Machine-learning estimates, not calculations

A pair made of a nitrogen interstitial and a beryllium interstitial in o-hafnium oxide (Pca2₁) was studied in estimated HSE06, where its complex binding energy ((Beᵢ-Nᵢ)[+1] from Beᵢ[+2] + Nᵢ[-1], energy cost of separating the pair) equals 1.07 eV.
Within ML-estimated HSE06, Ca on C's site next to N on Si's site in 4H-SiC (P63mc) is found to have a complex binding energy ((Ca_C-N_Si)[0] from Ca_C[-1] + N_Si[+1], energy cost of separating the pair) of 3.39 eV.